Estimates, from a fitted model

Columns: ML-estimated Debye characteristic temperature [K]; ML-estimated volume per atom [Å³/atom]; ML-estimated formation enthalpy [eV/atom]; ML-estimated Vickers hardness [GPa]
tetragonal Gd0.74Sm0.26Mn2Ge2 (I4/mmm) | 340 17.81 -0.55 5.1
orthorhombic YRe2GeC (Cmcm) | 300 15.75 -0.40 7.0
AgCrSe4 | 210 21.7 -0.37 2.02
TiEu2Se2 | 220 26.4 -1.77 2.59
Ni0.7N0.3 | 420 9.64 0.02 5.8
Zr2ScSb2O | 310 19.48 -1.70 5.3
Zr0.85Hf0.15 | 260 23.1 -0.07 1.72
Pt10MnSb5 | 200 17.70 -0.41 3.61
rhombohedral Ni2Se3 (R-3m) | 280 17.14 -0.32 2.62
LiCd | 230 18.34 -0.28 0.56
cubic Ir0.9V0.798Ni0.042Se (P213) | 280 16.20 -0.55 6.7
PPbPd5 | 230 15.75 -0.43 3.01
Ir5ZnP | 260 13.99 -0.23 7.6
GdCoO3 | 460 10.54 -2.59 11.2
Er2SnRu | 220 22.2 -0.68 3.41
CrCo4As12 | 410 16.32 -0.26 8.8
GdOMg | 370 17.03 -2.16 4.45
RbZnBi | 160 34.7 -0.35 1.19
Sb3TeRh4 | 260 18.65 -0.50 5.8
Li0.29Ag0.71InSe2 | 180 26.5 -0.60 1.61
Ca5CoIn3 | 250 28.3 -0.40 2.62
La11Mn2.8Pd0.2C18 | 330 16.78 -0.38 7.5
ErAuAs2 | 220 19.77 -0.79 2.66
TlOs2 | 230 16.96 0.51 4.93
LuGa4.33Cu7.67 | 330 13.83 -0.25 6.7
monoclinic Cs7Pb4Te8 (C2/c) | 100 46.3 -0.89 0.67
FGa3 | 270 17.06 -0.89 2.28
NbIr2Si2 | 300 14.44 -0.70 11.4
Tl3Zr | 170 23.6 -0.14 0.99
hexagonal Hf3ErMn8 (P63/mmc) | 350 15.26 -0.21 8.7
ZrB4Os | 630 9.48 -0.65 21.1
Zr0.75Al0.25As1.4Se0.5 | 320 19.69 -0.98 5.4